Surrogate-model predictions

With estimated r2SCAN+rVV10, we obtain for tetragonal Mo2B (211) deposited on face-centered cubic Th (100) an interfacial work of separation of 3.48 J/m².
With estimated r2SCAN+rVV10, we obtain for a Rh (111)/LaScO3 (100) stack (remark: this method failed a lab check: a work of adhesion's change between two substrates) an interfacial work of separation of 1.64 J/m².